LaMnAsO in P4/nmm by ML-r2SCAN meta-GGA → conduction-band effective mass 3.2 m_e
Ti₂Cu₃/AlP (110) metal-semiconductor junction by ML-r2SCAN meta-GGA → interface energy E_int 0.14 J m-2
GaAs/GaAs₀.₉₃₇₅P₀.₀₆₂₅ heterostructure, strained to InP (001) by ML-HSE06 + SOC (remark: this method failed a lab check) → conduction band step from GaAs to GaAs₀.₉₃₇₅P₀.₀₆₂₅ 0.03 eV
monoclinic Sn₇Mn₆Sc in Cm by ML-r2SCAN meta-GGA → G 35.2 GPa
monolayer MoSSe (S side down) on Tl(0001) by ML-r2SCAN+rVV10 with HSE06 band edges (remark: this method failed a lab check) → Schottky barrier Φn 0.17 eV
rhombohedral Nb₂BiO₆ in R3 by ML-r2SCAN+rVV10 → predicted band gap 0.00 eV
a-Si-Ca-O (cation ratio Si:Ca = 96:4) by ML-r2SCAN+rVV10 (remark: a learned potential made the glass) → density ρ 2.25 g cm⁻³
crystalline Zr₃MoN₄/a-ZrO₂ stack, interfacial oxygen 2 nm⁻² by ML-r2SCAN meta-GGA (remark: a learned potential made the glass; this method failed a lab check) → metal gate effective work function 3.81 eV